compound	space group	method	predicted band gap Eg [eV]
HfSnO₄ (hafnium tin oxide)	C2	ML-r2SCAN+rVV10	3.35
Gd-La compound GdLa₅	P3̄m1	ML-DFT (r2SCAN)	0.00
RbAg₂BiCl₆ (rubidium silver bismuth chloride)	R3	ML-r2SCAN+rVV10	2.97
Sc₂ZrSb₃ (scandium zirconium antimonide)	I4/mmm	ML-r2SCAN+rVV10	0.00